# Approximate values from a learned model for real and hypothetical materials (not calculations)

ML-DFT-r2SCAN run on LaAuGa [P63mc] finished: cell volume per atom = 24 Å³ per atom
ML-DFT-r2SCAN run on EuSnSbO6 [P312] finished: cell volume per atom = 13 Å³ per atom